Estimated by a model fitted to DFT

crystal, functional, work of separation [J/m²]
rhombohedral Cs2O(0001)/cubic GaN(111)A, ML-estimated r2SCAN+rVV10, 0.7